A fitted model's guesses for real and hypothetical materials:

## Ca3CoIrO6 [C2/c]
ML-r²SCAN+U results
E_f: -2.3 eV per atom

## Al2BaP4Sr2 [C2/m, no. 12], at a temperature of 300 K
ML-r2SCAN meta-GGA results
κ_L (isotopically pure): 2.8 W m⁻¹ K⁻¹

## NaTaO3/SrZr0.75Hf0.25O3 on Ca0.5Pb0.5Zr0.5Sn0.5O3(001)
an ML model of a dielectric-dependent hybrid with spin–orbit coupling results
remark: this method failed a lab check
valence band offset ΔE_v (positive if lower in SrZr0.75Hf0.25O3): 0.4 eV

## NbIr3 on AlAs(110)
ML-r²SCAN with HSE06 band edges results
remark: this method failed a lab check
n-type barrier height: 0.8 eV

## non-crystalline Si0.44Y0.35Sc0.21O1.23N0.327
ML-HSE06 hybrid DFT results
remark: a learned potential made the glass
estimated E_g (with band tails): 4.5 eV

## AuPaRbTe3 [Cmcm, no. 63]
ML-r2SCAN meta-GGA results
average LTC at room temperature excluding isotope scattering, from r2SCAN Boltzmann transport calculations: 0.9 W m⁻¹ K⁻¹

## C6H2O2N2Cl2 [P-1, no. 2]
ML-r²SCAN, quasi-harmonic to first order results
direction-averaged linear expansion coefficient α_L(300 K) computed with the r2SCAN functional: 23 ×10⁻⁶ K⁻¹

## CuO8P3 [C2/m, no. 12]
ML-HSE06 hybrid DFT results
ε_inf: 2.5

## non-crystalline Zr0.53Al0.47O0.723N0.695
ML-r²SCAN+rVV10 results
remark: a learned potential made the glass
Young's modulus E: 158 GPa

## NaMg2PtBi [I4mm]
ML-r2SCAN meta-GGA results
E_f: -0.5 eV per atom

## Li2Y2Al4Ni4O13 [P-1]
ML-HSE06 hybrid DFT results
E_f: -2.5 eV per atom

## ZrVZn4 [P63mc], Zr and V on each other's sites, charge: 0
ML-r2SCAN meta-GGA results
E_f (close antisite pair): 0.4 eV